Neural-network predictions for known or invented materials (not calculations)

Al0.125Ga0.875N/Mg0.1875Zn0.8125O interface on a (0001) GaN substrate / ML-HSE06+SOC (remark: this method failed a lab check) / band offset VBM(Al0.125Ga0.875N) − VBM(Mg0.1875Zn0.8125O) 0.0 eV
ZnO/In0.1875Al0.125Ga0.6875N interface on a (0001) GaN substrate / ML-HSE06+SOC (remark: this method failed a lab check) / band offset VBM(ZnO) − VBM(In0.1875Al0.125Ga0.6875N) 0.0 eV
In0.75Al0.25As0.5625P0.4375/Zn0.5625Cd0.25Mg0.1875Se interface on a (001) InP substrate / ML-HSE06+SOC (remark: this method failed a lab check) / band offset VBM(In0.75Al0.25As0.5625P0.4375) − VBM(Zn0.5625Cd0.25Mg0.1875Se) 0.7 eV
InP/In0.1875Al0.6875Ga0.125As0.5625Sb0.4375 interface on a (110) In0.3Ga0.7As substrate / ML-HSE06+SOC (remark: this method failed a lab check) / band offset VBM(InP) − VBM(In0.1875Al0.6875Ga0.125As0.5625Sb0.4375) -0.6 eV
Zn0.375Mg0.625Te/ZnS0.4375Se0.5625 on MgSe0.5625Te0.4375(001) / ML-HSE06+SOC (remark: this method failed a lab check) / band offset VBM(Zn0.375Mg0.625Te) − VBM(ZnS0.4375Se0.5625) 0.2 eV
In0.1875Al0.125Ga0.6875As0.125P0.875/AlAs0.3125P0.625Sb0.0625 interface on a (110) GaAs substrate / ML-HSE06+SOC (remark: this method failed a lab check) / band offset VBM(In0.1875Al0.125Ga0.6875As0.125P0.875) − VBM(AlAs0.3125P0.625Sb0.0625) 0.2 eV
In0.5Ga0.5As/Hg0.5625Zn0.4375S0.8125Te0.1875 interface on a (110) AlP0.1875Sb0.8125 substrate / ML-HSE06+SOC (remark: this method failed a lab check) / band offset VBM(In0.5Ga0.5As) − VBM(Hg0.5625Zn0.4375S0.8125Te0.1875) 0.5 eV
GaP0.625Sb0.375/GaAs interface on a (001) GaP substrate / ML-HSE06+SOC (remark: this method failed a lab check) / band offset VBM(GaP0.625Sb0.375) − VBM(GaAs) 0.4 eV